# Surrogate-model predictions for known or invented materials

ML-r2SCAN+rVV10 with HSE06 band edges run on Ag2F(01-11) [P-3m1]/Si3N4(10-10) [P31c] stack (remark: this method failed a lab check) finished: electron injection barrier = 4.62 eV
ML-r2SCAN+rVV10 with HSE06 band edges run on ZrH2(101) [I4/mmm]/Zn3Mo2O9(001) [P2_1/m] stack (remark: this method failed a lab check) finished: electron injection barrier = 1.05 eV
ML-r2SCAN+rVV10 with HSE06 band edges run on LaBi(100) [Fm-3m]/SrBi2O4(100) [C2/m] stack (remark: this method failed a lab check) finished: electron injection barrier = 0.69 eV
ML-r2SCAN+rVV10 with HSE06 band edges run on LuMg(100) [Pm-3m]/Lu2S3(001) [I4_1/amd] stack (remark: this method failed a lab check) finished: electron injection barrier = 0.04 eV
ML-r2SCAN+rVV10 with HSE06 band edges run on Ac(100) [Fm-3m]/BiVO4(001) [Pbcn] stack (remark: this method failed a lab check) finished: electron injection barrier = 0.35 eV
ML-r2SCAN+rVV10 with HSE06 band edges run on Mo2N(001) [I4_1/amd]/CdF2(111) [Fm-3m] stack (remark: this method failed a lab check) finished: electron injection barrier = 0.15 eV
ML-r2SCAN+rVV10 with HSE06 band edges run on P63/mmc La(0001) on R3m MoS2(0001) (remark: this method failed a lab check) finished: electron injection barrier = 0.50 eV
ML-r2SCAN+rVV10 with HSE06 band edges run on CuAl(11-2) [C2/m]/BaTiO3(110) [P4mm] stack (remark: this method failed a lab check) finished: electron injection barrier = 0.03 eV
ML-r2SCAN+rVV10 with HSE06 band edges run on IrO2(110) [P4_2/mnm]/KErS2(0001) [R-3m] stack, coincidence cell 2 (remark: this method failed a lab check; 4f levels left out) finished: electron injection barrier = 2.96 eV
ML-r2SCAN+rVV10 with HSE06 band edges run on P21/m MoTe2(001) on Pmn21 Cu2HgSiSe4(010) (remark: this method failed a lab check) finished: electron injection barrier = 0.28 eV
ML-r2SCAN+rVV10 with HSE06 band edges run on Ti9Se2(010) [Pbam]/BP(110) [F-43m] stack (remark: this method failed a lab check) finished: electron injection barrier = 1.12 eV
ML-r2SCAN+rVV10 with HSE06 band edges run on Pt(111) [Fm-3m]/MgTe2(100) [Pa-3] stack (remark: this method failed a lab check) finished: electron injection barrier = 1.22 eV
ML-r2SCAN+rVV10 with HSE06 band edges run on Ta2C(0001) [P-3m1]/Ca2SnO4(111) [Pbam] stack (remark: this method failed a lab check) finished: electron injection barrier = 0.58 eV
ML-r2SCAN+rVV10 with HSE06 band edges run on NiSb2(101) [Pnnm]/HfSiO4(110) [I4_1/amd] stack (remark: this method failed a lab check) finished: electron injection barrier = 2.80 eV
ML-r2SCAN+rVV10 with HSE06 band edges run on P6/mmm TaB2(10-12) on Pnma Li3PO4(100) (remark: this method failed a lab check) finished: electron injection barrier = 2.96 eV
ML-r2SCAN+rVV10 with HSE06 band edges run on Ta(110) [Im-3m]/ZnAl2O4(100) [Fd-3m] stack, coincidence cell 3 (remark: this method failed a lab check) finished: electron injection barrier = 1.96 eV
ML-r2SCAN+rVV10 with HSE06 band edges run on P6/mmm LaGa2(10-12) on Pnma SrSnO3(101), fit 2 (remark: this method failed a lab check) finished: electron injection barrier = -0.29 eV
ML-r2SCAN+rVV10 with HSE06 band edges run on TiSi2(010) [Cmcm]/CuGaS2(101) [I-42d] stack (remark: this method failed a lab check) finished: electron injection barrier = 1.08 eV
ML-r2SCAN+rVV10 with HSE06 band edges run on Pm-3m SrHg(110) on R-3m CaCN2(01-12) (remark: this method failed a lab check) finished: electron injection barrier = 1.52 eV
ML-r2SCAN+rVV10 with HSE06 band edges run on LaZn5(11-21) [P6/mmm]/MgPdF6(01-12) [R-3] stack (remark: this method failed a lab check) finished: electron injection barrier = 0.76 eV
ML-r2SCAN+rVV10 with HSE06 band edges run on Pm-3m NdZn(110) on R-3m Ba2NF(10-14) (remark: this method failed a lab check; 4f levels left out) finished: electron injection barrier = 0.12 eV
ML-r2SCAN+rVV10 with HSE06 band edges run on TiAlN2(001) [P4/mmm] [rock salt (100)]/SrHfO3(010) [Pnma] stack (remark: this method failed a lab check) finished: electron injection barrier = 0.85 eV
ML-r2SCAN+rVV10 with HSE06 band edges run on Im-3m Ra(110) on P-421m BaS3(100) (remark: this method failed a lab check) finished: electron injection barrier = 0.69 eV
ML-r2SCAN+rVV10 with HSE06 band edges run on Co2Si(001) [Pnma]/Ca4P2O(001) [I4/mmm] stack (remark: this method failed a lab check) finished: electron injection barrier = 0.57 eV
ML-r2SCAN+rVV10 with HSE06 band edges run on NdTe(100) [Fm-3m]/SrBi2Ta2O9(100) [Cmc2_1] stack (remark: this method failed a lab check; 4f levels left out) finished: electron injection barrier = 0.47 eV
ML-r2SCAN+rVV10 with HSE06 band edges run on Pt(100) [Fm-3m]/TbVO4(110) [I4_1/amd] stack (remark: this method failed a lab check; 4f levels left out) finished: electron injection barrier = 0.80 eV
ML-r2SCAN+rVV10 with HSE06 band edges run on MoO2(10-1) [P2_1/c]/LuTaO4(11-1) [P2/c] stack (remark: this method failed a lab check) finished: electron injection barrier = 2.39 eV
ML-r2SCAN+rVV10 with HSE06 band edges run on ZrN(100) [Fm-3m]/SiO2(110) [I-42d] stack (remark: this method failed a lab check) finished: electron injection barrier = 2.58 eV
ML-r2SCAN+rVV10 with HSE06 band edges run on TiGe2(111) [Fddd]/CdSe(110) [F-43m] stack (remark: this method failed a lab check) finished: electron injection barrier = 0.00 eV
ML-r2SCAN+rVV10 with HSE06 band edges run on P63/mmc Mg(0001) on Pa-3 RuS2(100) (remark: this method failed a lab check) finished: electron injection barrier = 0.14 eV
ML-r2SCAN+rVV10 with HSE06 band edges run on Ir4Si5(100) [P2_1/m]/SnO2(100) [P4_2/mnm] stack (remark: this method failed a lab check) finished: electron injection barrier = -0.36 eV
ML-r2SCAN+rVV10 with HSE06 band edges run on P6322 Ni3N(0001) on Cmcm NaAlF4(010) (remark: this method failed a lab check) finished: electron injection barrier = 3.92 eV